Estimates, from a fitted model

# ML-estimated band gap [electronvolts]; ML-estimated ΔH_f [eV/atom]
SiS0.1C0.9, 2.8 -0.38
Ga4SiO8, 5.5 -2.46
Sb0.1Mo0.9F6, 4.1 -2.46
Ag4K3Bi9S17, 1.0 -0.47
Sr2SnS3.5O0.5, 2.7 -1.77
TeMo2S3, 1.6 -0.80
AgAlGeSe4, 2.2 -0.57
Sr0.03Pb0.97O (Fm-3m), 2.3 -1.17
KTb9Zn4Se18, 1.9 -1.76
AlS2I4N (Pnma), 2.3 -0.28
NaPd4SbO7, 1.2 -1.04
Ga0.2Cr0.8N, 1.4 -0.68
Sr0.1Ca0.9Te, 3.6 -1.90
Y4GaBi0.25Sb0.75S9 (#41), 2.1 -1.75
Cu3TeO3Cl, 2.2 -0.77
Ca4SbAsO, 1.5 -1.83